Estimates, from a fitted model

For each compound: ML-estimated electron affinity [electron volts]; ML-estimated bulk modulus [GPa]; ML-estimated ε_0; ML-estimated high-frequency relative permittivity; ML-estimated thermal conductivity [W/(m K)]
Na2RbAs: 1.64 22 15.5 6.9 1.08
Cd0.5Ba1.5N2: 1.56 43 19.2 8.0 1.53
AgH2C2Se2N2Cl: 3.29 14 7.0 3.99 0.97
Gd2Ag2Bi2S3Cl8: 3.96 38 19.4 5.7 0.394
Ca2Te: 2.09 38 12.6 7.6 1.92
Na4MgC6O6N6: 1.23 29 5.6 2.39 2.13
CsK1.25Na0.75Sb: 1.14 16 13.7 6.4 0.51
SnH5CI0.7Br2.3N2: 3.75 11 6.8 3.64 1.00
HgSr3O4: 1.91 90 13.3 4.05 2.67
H0.96F0.04I: 2.73 7.1 5.1 3.69 1.43
InSb0.86As0.14: 4.45 49 16.6 14.9 5.6
In12MgCa2As9P5: 4.32 59 15.6 10.7 3.02
CaH5N2SnBr3: 2.69 17 9.4 3.65 0.86
K0.05Rb0.95Cl: 0.43 17 4.89 2.19 2.01